Calculated results with some random noise added

{"formula": "silicon", "case": "nearest-neighbour pair of one S atom in place of a host Si atom and Sn substituting for Si", "xc": "approximate HSE06", "thermodynamic +1/0 level above the valence band [eV]": 1.55}
{"formula": "polar orthorhombic HfO2", "case": "Si occupying one Hf site next to La substituting for Hf", "xc": "approximate HSE06", "0/-1 charge-state transition energy above the VBM [eV]": 0.61}
{"formula": "4H-SiC", "case": "B on C's site next to P on C's site", "xc": "approximate HSE06", "transition level above valence band (+1/0) [eV]": 0.92}
{"formula": "α-quartz SiO2", "sg": "P3221", "case": "C at a site normally held by O next to Al at a site normally held by Si", "xc": "approximate HSE06", "remark": "Al_Si–C_O(0) has rearranged away from the named sites", "+1/0 thermodynamic level (from VBM) [eV]": 2.97}